Values estimated by a neural network for possibly hypothetical materials (not first-principles results)

At the ML-r²SCAN level, Y7Sb7PtO5 (space group R-3m, #166) shows a magnetic moment of 0.000 μB/atom. According to ML-r2SCAN+rVV10, Ti3In2Te2Pb2O10 (space group Imm2, #44) has an average phonon frequency of 298 1/cm. According to ML-r2SCAN with spin–orbit coupling, KHLiBr3 (space group P21/m, #11) has a k-linear conduction-band spin-splitting coefficient of 0.0000 eV Å. At the ML-r2SCAN shifted to the HSE06 gap level, Zn3B7As2N7 (space group P3, #143) shows an α_dir(589 nm) of 0.0 per μm. According to ML-r²SCAN, PtH2 (space group I41/acd) has a reflectivity at 550 nm of 46.4 %. According to ML-r²SCAN, Y4ScZn9Pt9 (space group P3m1, #156) has a reflectivity at the bottom of the spectral dip of 41.1 %. At the ML-r²SCAN level, Nb2ZnC2 (space group C2/m, #12) shows an interband contribution to ε_2 at 0.5 eV of 43.3. At the ML-r²SCAN level, CuHC2O3 (space group P21/c) (at 300 K) shows a κ_ph of 1.65 W/mK.